Estimates, from a fitted model

# ML-estimated band gap [eV]; ML-estimated high-frequency dielectric constant; ML-estimated Young modulus [GPa]
NbAuN$_2$, 1.2 15 194
P63mc Zn0.85Fe0.15S, 2.9 5.6 82
OAs$_3$N$_2$Cl$_{13}$, 3.2 3.2 12.5
MgCdSn2As4, 0.70 11 61
Ag$_4$TiGd$_2$Te$_7$, 0.41 12 47.4
InRbCs$_2$Cl$_6$, 4.9 2.6 20.3
LiH$_6$Si$_3$SIN$_2$ (P2$_1$/c, #14), 4.2 3.3 18.9
Li3BiO4, 2.9 4.0 115